Machine-learning estimates, not calculations

Task: estimate the ML-estimated r2SCAN+rVV10 result for rhombohedral SrUO4 (01-12) grown on rhombohedral TlBiTe2 (0001).
Answer: work of separation (WoS) 0.31 J m-2

Task: estimate the ML-estimated r2SCAN+rVV10 result for Fm-3m Na2S(111) on R-3m GaGeTe(0001).
Answer: work of separation (WoS) 0.22 J m-2

Task: estimate the ML-estimated r2SCAN+rVV10 result for tetragonal Nb4N5 (100) grown on tetragonal BaHI (001) (remark: this method failed a lab check: work of separation).
Answer: work of separation (WoS) 0.4 J m-2

Q: What does ML-estimated r2SCAN+rVV10 give for Fm-3m Al(110) on Cmc21 ZrGeTe4(010) (remark: this method failed a lab check: work of separation)?
A: The work of separation (WoS) is 0.54 J m-2.

Task: estimate the ML-estimated r2SCAN+rVV10 result for tetragonal TiGa3 (112) grown on hexagonal TiB2 (0001).
Answer: work of separation (WoS) 4.21 J m-2

Task: estimate the ML-estimated r2SCAN+rVV10 result for P63/mmc Tb(0001) on Fm-3m Rb2O(110) (remark: this method failed a lab check: work of separation).
Answer: work of separation (WoS) 1.15 J m-2

Q: What does ML-estimated r2SCAN+rVV10 give for hexagonal Nb3Se4 (10-10) grown on tetragonal Ti5Se4 (100)?
A: The work of separation (WoS) is 1.62 J m-2.

Task: estimate the ML-estimated r2SCAN+rVV10 result for P21/m ZrTe3(001) on I4/mmm In(001).
Answer: work of separation (WoS) 0.57 J m-2